{"compound": "ordered Sc2Se0.5S2.5", "space_group": "C2/m, monoclinic", "system": "fluorine at the sulfur position, in the growth regime where the defect forms most readily", "method": "ML-r²SCAN with HSE06 band edges", "remark": "further charges may be stable", "midgap formation energy [eV]": -0.8}
{"compound": "hexagonal Ti3Al(10-10) contact to orthorhombic AlInN2(010) [wurtzite (10-10)]", "method": "ML-r²SCAN+rVV10 with HSE06 band edges", "remark": "this method failed a lab check", "electron Schottky barrier [eV]": 0.4}
{"compound": "Ba5AgP3", "space_group": "P63/mcm", "system": "C on P's site", "method": "ML-hybrid DFT (HSE06)", "remark": "further charges may be stable", "E(0/-1) - E_VBM [eV]": 0.5}
{"compound": "(0001)-oriented Ti4SnS3 surface", "space_group": "P6_3/mmc, hexagonal", "method": "ML-DFT (r2SCAN)", "work function [eV]": 4.8}